Estimates, from a fitted model

For each compound: ML-estimated melting point [K]; ML-estimated atomic volume [Å³]; ML-estimated formation enthalpy [eV/at.]; ML-estimated tensile modulus [GPa]; ML-estimated room-temperature thermal conductivity [W/(m K)]
Nd2Mg2Ti2Cu3 1019 20.0 -0.17 74 12
Tl5Se3 732 29.1 -0.32 25.7 0.9
Ca0.52Sr0.48F2 1547 14.82 -4.24 92 4.4
O7B3 (P63mc) 416 12.85 -1.74 38.2 9
Ag5Te6C6 800 22.3 0.45 33.7 1.5
fluorine 78.0 15.15 -0.22 8.9 2.3
S5Pb3 981 24.6 -0.35 47.4 1.0
tin tetrachloride 290 31.7 -1.07 11.8 1.3
Rb9Mn4Br17 783 35.8 -1.76 17.3 0.8
WCa2 (Imma) 1311 31.9 0.16 40.0 17
K2ScWC4N9 1105 15.78 -0.46 59 2.8
SrLu2Se4 1848 26.5 -2.13 75 1.8
Eu2MnF6 (P-4b2) 1380 14.91 -3.77 74 2.3
TcAgS4 1021 19.56 -0.37 47.2 1.8
In2Sb 498 27.0 -0.05 34.8 26
Ru2B 1935 11.13 -0.15 322 19